Output of a DFT surrogate.

| crystal | theory | remark | interfacial cleavage energy [J/m²] |
|---|---|---|---|
| orthorhombic perovskite-type lanthanum indate (001) covered by tungsten(110) | ML-r2SCAN+rVV10 | this method failed a lab check | 2.8 |
| rock salt-type titanium carbide (001) covered by platinum(111) | ML-r2SCAN+rVV10 | this method failed a lab check | 3.3 |